O12SSc6Sr4 in No. 217 by ML-r2SCAN -> isotopically pure average lattice thermal conductivity at room temperature (r2SCAN, BTE) 2.90 W/(m·K)
hexagonal dipotassium hexafluoromanganate, at 300 K by ML-r²SCAN+U -> lattice thermal conductivity κ_pure of isotopically pure material 0.86 W/(m·K)
O4SbTa in No. 7, at 300 K by ML-r2SCAN -> lattice thermal conductivity κ_pure of isotopically pure material 2.20 W/(m·K)
CsHfNaTe3 in No. 15, at 300 K by ML-r2SCAN -> lattice thermal conductivity κ_pure of isotopically pure material 0.47 W/(m·K)